Under ambient conditions, LaSb3(BO3)4 has an ML-estimated highest phonon frequency of 1362 cm⁻¹. Under ambient conditions, Si2FeSO6 has an ML-estimated highest phonon frequency of 1281 cm⁻¹. Under ambient conditions, Ba2ScAlTe5 has an ML-estimated highest phonon frequency of 334 cm⁻¹. Under ambient conditions, TaBiCSO5 has an ML-estimated highest phonon frequency of 1588 cm⁻¹. Under ambient conditions, HgVAs has an ML-estimated highest phonon frequency of 280 cm⁻¹.